Machine-learning estimates, not calculations

With estimated HSE06, we obtain for interstitial Ni diffusion in ZrO2 (P42/nmc) (tetragonal, charge +1) a diffusion barrier of 1.76 eV.